* orthorhombic Bi$_2$LaO$_6$ (No. 41), neutral V$_{\mathrm{Bi}}$ center, Bi-rich: ML-r2SCAN change in total magnetization 0.63 μB
* In$_x$Al$_{1-x}$As (x = 0.6875)/AlAs$_{1-x}$P$_x$ (x = 0.8125) grown on GaAs(001): ML-HSE06 + SOC predicted bandgap of AlAs$_{0.1875}$P$_{0.8125}$ 1.87 eV
* triclinic Ba$_{12}$Ru$_3$WO$_{28}$ (No. 2): ML-r2SCAN optical anisotropy Δn 0.153
* monoclinic InLa$_5$O$_8$(OH)$_2$ (No. 5): ML-r2SCAN max. coupling kt² 0.28 %
* HfN(100)/SrMg$_2$Sb$_2$(10-11): ML-r²SCAN+rVV10 with HSE06 band edges (remark: this method failed a lab check) E$_F$ − E$_v$ at the interface 1.18 eV
* hexagonal Ir$_5$PSn$_3$ (No. 193): ML-r2SCAN density of states at the Fermi level 0.384 per eV per atom
* trigonal ThRu (No. 164): ML-r2SCAN resistivity–mean free path product (ρλ) 15.7 ×10⁻¹⁶ Ω m²
* YSnPdO2F5 (P-421c): ML-r²SCAN shifted to the HSE06 gap long-wavelength birefringence 0.123